Output of a DFT surrogate for possibly hypothetical materials (not calculations).

amorphous Sr47Al27Si26 oxide; ML-r2SCAN (remark: a learned potential made the glass); form. energy: -3.19 eV atom⁻¹
Bi3Al5O12 [Ia-3d], point defect F_O; ML-HSE06 (remark: further charges may be stable); transition level ε(1+/0) measured from the VBM: 3.69 eV
WSe2 [P63/mmc], F on Se's site; ML-r2SCAN+rVV10 with HSE06 band edges (remark: further charges may be stable); transition level ε(0/1-) measured from the VBM: 1.41 eV
ZnAlGaO4 [Cmcm], point defect V_Zn; ML-DD-RSH-CAM (remark: further charges may be stable); transition level ε(1+/0) measured from the VBM: 1.44 eV
CdZnCl4 [I4_1/a]; ML-r2SCAN+rVV10; ΔE_f: -1.39 eV atom⁻¹
magnesium selenide/InSb0.25As0.75 interface grown on InAs(001); ML-HSE06+SOC (remark: this method failed a lab check); CBO (InAs0.75Sb0.25 − MgSe): -1.24 eV
(103)-oriented Mo3Mn2N6 surface [I4/mmm]; ML-r2SCAN; surface energy σ: 1.62 J m⁻²
LiTlCd2Rh2Br12 [Cm]; ML-r2SCAN+rVV10; effective mass (holes): 3.12 m_0
amorphous 46HfO2·33SiO2·21TiO2; ML-r2SCAN (remark: a learned potential made the glass); low-frequency dielectric constant: 12.9
lead metastannate/SrTi0.75Zr0.25O3 interface grown on Ba0.5Ca0.5HfO3(001); an ML model of a dielectric-dependent hybrid+SOC (remark: this method failed a lab check); CBO (SrZr0.25Ti0.75O3 − PbSnO3): 0.11 eV
Bi2ZrO5 [P1]; ML-HSE06; estimated bandgap: 3.11 eV
chromium aluminum carbide (0001) (P6_3/mmc) on Cu2CdGeTe4(001) (I-42m); ML-r2SCAN+rVV10 with HSE06 band edges (remark: this method failed a lab check); Φ_Bn: 0.36 eV